# Properties predicted by machine learning for real and hypothetical materials

[ML-r2SCAN] Ag2GeSr (space group P63/mmc), point defect Va_Ag×, Ag-rich: formation energy = 0.44 eV
[ML-r2SCAN] CaN7ScSi4 (space group P63mc): low-frequency dielectric constant = 13.8
[ML-r2SCAN+rVV10] Ag2Au3Bi4Rb13Sb2 (space group Cm): predicted electronic band gap = 1.01 eV
[ML-r2SCAN+rVV10 with HSE06 band edges] LaOBr(001)/Ga2Te5(121) heterostructure: Ev(LaOBr) - Ev(Ga2Te5) = -2.07 eV
[ML-r2SCAN] Zr3Si2/AlGaN2(000-1) interface: interface energy per unit area = 0.09 J/m2
[ML-r2SCAN] amorphous (ZrO2)0.802(Y2O3)0.12(B2O3)0.078 (remark: a learned potential made the glass): static dielectric constant = 20.7
[ML-r2SCAN+rVV10] BaCs2F6Sr (space group P21/c), (100) facet: IP = 6.72 eV
[ML-r2SCAN] Ca2GaO6Sb (space group P21/c): effective mass of holes = 3.3 m_0
[ML-r2SCAN] SrBe2As2 (space group P-3m1): high-frequency dielectric constant ε∞ (r2SCAN) = 9.2
[ML-r2SCAN+U] BaMnO3 (space group P63/mmc), (21-30) facet, from the bulk band edges: IP = 5.86 eV
[ML-r2SCAN] amorphous Al63Ga26Hf11 oxide (remark: a learned potential made the glass): static dielectric constant = 10.5
[ML-r2SCAN with HSE06 band edges] YScO4 (space group Cmmm), interstitial Y (remark: further charges may be stable): (+/0) donor level above the valence band = 3.16 eV
[ML-RPBE] Ca3Cu2Ru (space group P21/m), (001) facet: DFT-RPBE adsorption energy E_ads of N = -0.27 eV
[ML-r2SCAN] BaO9Pb2SiZr (space group P21/m): direction-averaged coefficient of linear thermal expansion (CLTE) at room temperature = 7.0 ppm/°C
[ML-r2SCAN] GdB6/AlGaSb2(110) interface: interface energy per unit area = 0.93 J/m2
[ML-r2SCAN] amorphous Zn45Bi36Mg12Ga7 oxide (remark: a learned potential made the glass): static dielectric constant = 18.0
[ML-HSE06] Ca6La2LuNb3O18 (space group R3): predicted electronic band gap = 5.16 eV
[ML-r2SCAN+U and HSE06] SbS2F6 (space group C2): low-frequency dielectric constant = 5.25
[ML-r2SCAN] TaAl3/InGaAs2(001) interface: interface energy per unit area = 1.08 J/m2
[ML-r2SCAN] CuMg6Ni4PdZn7 (space group R3m): plasma energy ħω_p = 5.62 eV
[ML-r2SCAN] AlPt2Sc3 (space group P4/mmm): modulus of elasticity in shear = 47.2 GPa
[ML-r2SCAN+U] CuNiO2 (space group Cmmm): effective mass of holes = 1.21 m_0
[ML-r2SCAN] largely disordered AlHf on a-Al2O3 (remark: a learned potential made the glass): unrelaxed interfacial separation energy per unit area = 2.97 J/m2
[ML-r2SCAN+rVV10] BBr3 (space group P63/m) (remark: without LO-TO splitting): highest Γ-point phonon frequency = 829 1/cm